# Predictions of a model fitted to DFT for real and hypothetical materials (not simulated directly)

We ran ML-HSE06 on Fr₂Mg₂(CrO₄)₃ in #198 and found that its static dielectric constant is 7.3.
When DyTm₃Hg₄ in #229 is calculated with ML-r2SCAN, the formation energy is -0.55 eV/atom.